Estimated by a model fitted to DFT

When the C_i–V_Y center in cubic Y2O3 is calculated with estimated HSE06 hybrid DFT (remark: shallow levels aren't counted), the transition level ε(1+/1-) measured from the VBM is 2.97 eV.
When P on Zn's site next to interstitial Cr in wurtzite ZnO [P63mc] is calculated with estimated HSE06 hybrid DFT, the pairing energy (positive if bound) for (P_Zn-Cr_i)^{1+} from P_Zn^{1+} + Cr_i^{0} is 1.05 eV.
We ran ML-estimated r2SCAN meta-GGA on Se diffusing interstitially in ordered crystalline InGaZnO4 [#10] (doubly negative) and found that its migration barrier is 1.09 eV.
When P on B's site next to Zr on B's site in h-BN [P63/mmc] is calculated with estimated HSE06 hybrid DFT, the pairing energy (positive if bound) for (P_B-Zr_B)^{2-} from P_B^{1-} + Zr_B^{1-} is 1.25 eV.
When the F_S–Al_W center in tungstenite (WS2) [#194] is calculated with ML-predicted HSE06 hybrid DFT, the pairing energy (positive if bound) for (Al_W-F_S)^{1-} from Al_W^{2-} + F_S^{1+} is 1.97 eV.
We ran ML-predicted r2SCAN meta-GGA on diffusion of the N_O-V_O complex in zircon-type HfSiO4 [#141] (triply positive) and found that its migration barrier is 2.13 eV.
When the F_i–Zr_Ga center in β-Ga2O3 [#12] is calculated with ML-estimated HSE06 hybrid DFT (remark: shallow levels aren't counted), the donor ionization energy (1+/0) is 3.35 eV.
We ran surrogate HSE06 hybrid DFT on interstitial Cu next to interstitial Ni in 4H-SiC [P63mc] and found that its pairing energy (positive if bound) for (Cu_i-Ni_i)^{2+} from Cu_i^{1+} + Ni_i^{1+} is -0.14 eV.
We ran estimated HSE06 hybrid DFT on the Ti_W–B_W center in 2H-WSe2 (remark: shallow levels aren't counted) and found that its transition level ε(2-/3-) measured from the VBM is 1.18 eV.
We ran estimated HSE06 hybrid DFT on the La_Si–Cd_Si center in beta-Si3N4 and found that its pairing energy (positive if bound) for (Cd_Si-La_Si)^{1+} from Cd_Si^{0} + La_Si^{1+} is 1.02 eV.
When Ag diffusing interstitially in corundum Al2O3 [#167] (net charge 0) is calculated with estimated r2SCAN meta-GGA, the migration barrier is 1.36 eV.
When the Be_i–Ca_Sn center in rutile SnO2 is calculated with surrogate HSE06 hybrid DFT (remark: shallow levels aren't counted), the transition level ε(2+/1+) measured from the VBM is 0 eV.
When diffusion of the Te_O-V_O complex in monoclinic HfO2 [#14] (net charge 0) is calculated with ML-predicted r2SCAN meta-GGA, the migration barrier is 3.6 eV.
We ran ML-HSE06 hybrid DFT on the Zn_Hf–Te_O center in monoclinic ordered Hf0.5Zr0.5O2 [#7] (compositionally ordered alloy) (remark: shallow levels aren't counted) and found that its transition level ε(2-/4-) measured down from the CBM is 0.1 eV.
When Ga on Si's site next to interstitial Cr in alpha-quartz SiO2 [P3221] is calculated with ML-HSE06 hybrid DFT, the pairing energy (positive if bound) for neutral defects is 4.94 eV.
When C on P's site next to interstitial C in zinc-blende InP [F-43m] is calculated with ML-HSE06 hybrid DFT, the pairing energy (positive if bound) for (C_P-C_i)^{1+} from C_P^{1-} + C_i^{2+} is 2.29 eV.
When the Te_Ge–Pd_Ge center in Ge-I is calculated with surrogate HSE06 hybrid DFT (remark: shallow levels aren't counted), the transition level ε(2+/1+) measured down from the CBM is 0.74 eV.
When the Zn_Ga–Y_Ga center in wurtzite GaN [#186] is calculated with ML-estimated HSE06 hybrid DFT, the pairing energy (positive if bound) for neutral defects is 0.12 eV.
We ran ML-HSE06 hybrid DFT on the P_O–B_Mg center in B1 MgO and found that its pairing energy (positive if bound) for (B_Mg-P_O)^{4+} from B_Mg^{1+} + P_O^{3+} is 2.62 eV.
We ran ML-estimated HSE06 hybrid DFT on the Re_B–N_As center in zinc blende BAs (remark: shallow levels aren't counted) and found that its acceptor ionization energy (0/1-) is 1.51 eV.
When the Co_i–Co_i center in diamond cubic Si [#227] is calculated with ML-predicted HSE06 hybrid DFT (remark: shallow levels aren't counted), the donor ionization energy (1+/0) is 0.37 eV.
We ran ML-estimated HSE06 hybrid DFT on the Cl_i–Cu_Ga center in CuAu-I ordered In0.5Ga0.5As [#115] (compositionally ordered alloy) and found that its pairing energy (positive if bound) for EF = Ev + Eg/2 is 1.02 eV.
When diffusion of the Pd_Nb-V_Nb complex in bcc Nb [#229] is calculated with ML-r2SCAN meta-GGA, the migration barrier is 1.27 eV.
We ran surrogate HSE06 hybrid DFT on Li on Cu's site next to Mg on Cu's site in Cu2O [Pn-3m] and found that its pairing energy (positive if bound) for neutral defects is 0.15 eV.